Provenance: each value below was estimated by a machine-learned model emulating the named method, and none was calculated or measured. Some random noise has been added.

Evaluating the incremental interstitial binding energy for interstitial Ru trapped by a vacant site bordered by three Se in substitutional positions in Si (remark: all defects neutral) with surrogate HSE06 gives about 1.1 eV.
For the B_Ge substitutional defect and Ga on the Si sublattice on neighbouring sites in SiGe, we find the surrogate HSE06 pair stabilization energy (energy saved by combining two neutral defects into a neutral complex) to be about 0.0 eV.
According to surrogate r2SCAN+rVV10, the relaxed work of adhesion for Ni(001) deposited over 5.7e14 S atoms per square centimetre on rock salt-type SrO(001) (remark: this method failed a lab check: a work of adhesion's change between two substrates) equals about 0.56 J/m2.
With the surrogate HSE06 functional, the neutral-pair binding energy (positive when the pair is more stable than its separate neutral parts) for Al at an interstitial site with Nb at an interstitial site as its nearest neighbour in SiGe works out to about 0.9 eV.
Surrogate HSE06 | interstitial Zn held at a complex of one vacancy and three C on adjoining lattice sites in silicon | trap binding energy (last interstitial only, all species neutral, positive if trapped) | 4.8 eV
With surrogate HSE06, the neutral-pair binding energy for the nearest-neighbour configuration of Ta at an interstitial site and Sb at a site normally held by As in zinc-blende AlAs is 0.1 eV.
The segregation energy (minimum dopant energy over interface sites minus its energy within the semiconductor) obtained with surrogate r2SCAN for an extra Cr atom between lattice sites at the interface between HfRh and Si(001) (remark: an idealized interface) is -1.9 eV.
Turning to the interface between Sn(100) and OsB2(210) (ruthenium diboride structure) containing 5.0e14 Cl atoms per square centimetre (remark: not checked against measurements), the surrogate r2SCAN relaxed adhesion energy (work per area to split the interface, minimized over which surface keeps the impurity) amounts to 0.5 J/m².
Within surrogate HSE06, the defect-pair binding energy for F occupying one Te site immediately neighbouring one Zr atom in an interstitial position in ZnTe (F-43m) (remark: all defects neutral) comes to 1.44 eV.
Question: For the Mg(0001)/CrB-type YSi(010) stack with O at an areal density of 4.1 nm^-2 between the layers (remark: this method has passed no lab check, and failed one on pairs that react), what is the film-substrate work of separation (including relaxation, with the impurity remaining on the surface where it is more stable) in surrogate r2SCAN+rVV10? Answer: about 1.55 J/m2.
In surrogate r2SCAN, the minimum segregation energy (interface minus semiconductor interior, at the most favourable site) associated with O at an interstitial site placed at the TiCu2Al-on-Si(111) interface (remark: an idealized interface) is -0.7 eV.
Within surrogate HSE06, the neutral-pair binding energy for Si with Re substituting for Si sitting right next to the Br-on-Si substitution comes to 2.12 eV.
